Estimates for ideal, clean interfaces

PrH2(111)/trigonal La2O3(0001) by ML-estimated r²SCAN+rVV10 (remark: this method failed a lab check: work of separation) -> work of separation 1.7 J/m^2
ZnGeAs2(101)/CuGaSe2(101) by ML-estimated r²SCAN+rVV10 -> work of separation 0.7 J/m^2
hexagonal C(0001)/CdF2(110) by ML-estimated r²SCAN+rVV10 (remark: this method failed a lab check: work of separation) -> work of separation 0.3 J/m^2
YB6(110)/tetragonal PbTiO3(100) by ML-estimated r²SCAN+rVV10 (remark: this method failed a lab check: work of separation) -> work of separation 2.1 J/m^2